## Ag$_6$Sn$_2$Pt$_3$O$_8$ (Pna2$_1$), (010) slab
ML-r²SCAN results
ionization energy: 5.14 eV

## InNi$_2$Sn (Fm$\bar{3}$m)
ML-PBEsol + SOC results
phonon-limited resistivity at 300 K: 12.2 μΩ cm

## Tl(0001) on ZnO(11−20) (wurtzite structure)
ML-r2SCAN+rVV10 results
remark: this method failed a lab check
work of separation: 0.75 J/m²

## Si$_2$Pd$_2$Se$_3$S$_3$ (P31m)
ML-r2SCAN+rVV10 results
shear modulus: 15.9 GPa

## In0.3125Ga0.6875P/GaP0.8125Sb0.1875 on GaAs(001)
ML-HSE06 + SOC results
remark: this method failed a lab check
electron barrier from the first layer into the second: -0.07 eV

## Zr$_2$SnN$_4$ (Imma), neutral vacancy on the nitrogen sublattice (V$_\text{N}$), in the nitrogen-rich limit
ML-r²SCAN results
formation energy: 1.99 eV

## HfZr2TiO8 (P21)
ML-HSE06 results
predicted band gap: 4.75 eV

## KNb$_{0.5}$Sb$_{0.5}$O$_3$/Sr$_{0.5}$Pb$_{0.5}$HfO$_3$ heterojunction (substrate: YAl$_{0.5}$Lu$_{0.5}$O$_3$(001))
an ML model of a dielectric-dependent hybrid + SOC results
remark: this method failed a lab check
electron barrier from the first layer into the second: 0.51 eV

## BaMgInAl$_2$ (I$\bar{4}$m2)
ML-r²SCAN results
shear modulus: 35.4 GPa

## SnRh4S8 (R-3m)
ML-r²SCAN results
plasma frequency: 1.25 eV

## GaAsP (P fraction 0.75)/AlAsP (P fraction 0.9375) heterojunction (substrate: GaAs(001))
ML-HSE06 + SOC results
remark: this method failed a lab check
hole barrier from the first layer into the second: 0.67 eV

## Y4Hf15Ti5C24 (Cmme)
ML-r2SCAN+rVV10 results
bulk modulus: 220 GPa

## Zn2V2O7 (C2/c), N on O's site
an ML model of the study of a defect (r2SCAN, against HSE06's band edges) results
remark: further charges may be stable
defect's formation energy in mid-gap, under the growth that favours it: 3.48 eV

## anatase-structured TiO$_2$(001)–Na(110) interface
ML-r2SCAN+rVV10 results
remark: this method failed a lab check
work of separation: 1.29 J/m²

## amorphous Ge$_{22}$Sb$_4$Te$_{38}$Se$_{36}$
ML-r2SCAN+rVV10 results
remark: a learned potential made the glass
Young's modulus: 17.4 GPa

## Ir(111) on TiC(001) (rock salt structure)
ML-r2SCAN+rVV10 results
remark: this method failed a lab check
work of separation: 3.60 J/m²

## BaHg2S3 (P2/m)
ML-r²SCAN results
remark: without LO-TO splitting
highest zone-center phonon: 347 cm⁻¹

## Mg$_7$Zn$_{14}$Ga$_3$IBr$_{42}$ (C2/c), (100) slab
ML-r2SCAN+rVV10 results
surface energy: 0.22 J/m²

## amorphous 86.4ZrO$_2$–13.6Bi$_2$O$_3$ (mol%)
ML-r²SCAN results
remark: a learned potential made the glass
static dielectric constant: 25.3

## K$_3$Pb$_2$PaO$_6$ (P$\bar{3}$m1), (10$\bar{1}$0) slab, from the bulk band edges
ML-HSE06 results
ionization energy: 4.48 eV

## amorphous 45.7BaO–40HfO$_2$–14.3Al$_2$O$_3$ (mol%)
ML-r2SCAN+rVV10 results
remark: a learned potential made the glass
formation energy: -3.43 eV/atom

## ZrCr$_2$–Ge(001) interface
ML-r2SCAN with HSE06 band edges results
remark: this method failed a lab check
electron barrier: 0.45 eV

## Y$_2$Mg$_3$P$_4$ (P2/m)
ML-r²SCAN results
electronic permittivity by r2SCAN: 9.1

## MgTc$_2$Sn$_2$Pd$_2$ (I4/mmm), (107) slab
ML-GGA-PBEsol results
surface energy: 1.40 J/m²

## Y3Au2 on GaP(110)
ML-r2SCAN with HSE06 band edges results
remark: this method failed a lab check
electron barrier: 1.07 eV

## cubic RbH(110) grown on half-Heusler TmNiSb(100)
ML-r2SCAN+rVV10 results
remark: this method failed a lab check
work of separation: 1.21 J/m²

## amorphous 85.7GeO$_2$–9.1Al$_2$O$_3$–5.1Na$_2$O (mol%)
ML-r2SCAN with HSE06's shift results
remark: a learned potential made the glass; this method failed a lab check
predicted Tauc gap: 4.52 eV

## Ag(001) on InTaO4(−111) (wolframite structure)
ML-r2SCAN+rVV10 results
remark: this method failed a lab check
work of separation: 0.89 J/m²

## amorphous As$_{22}$Sb$_{33}$Ge$_{10}$Se$_{35}$
ML-r2SCAN+D3 results
remark: a learned potential made the glass
formation energy: -0.04 eV/atom

## InAlP (In fraction 0.625)/Al$_{0.3125}$Ga$_{0.6875}$As$_{0.6875}$Sb$_{0.3125}$ heterojunction (substrate: GaP(001))
ML-HSE06 + SOC results
remark: this method failed a lab check
electron barrier from the first layer into the second: 0.11 eV

## tetragonal TiAlN$_2$(001) [rock salt (100)]/tetragonal Sr$_2$TiO$_4$(001) interface, coincidence cell 2
ML-r2SCAN+rVV10 with HSE06 band edges results
remark: this method failed a lab check
electron barrier: -0.05 eV

## C$_{13}$Li$_{11}$ClN$_2$OPt (P$\bar{1}$)
ML-r2SCAN+rVV10 results
hole mass: 2.95 m_e